It is known that K4U2V2O13 has an ML-estimated mean atomic volume of 16.4 Å³.